In addition, the ML-estimated highest phonon frequency of Hf2AuN2F5 is 920 cm⁻¹.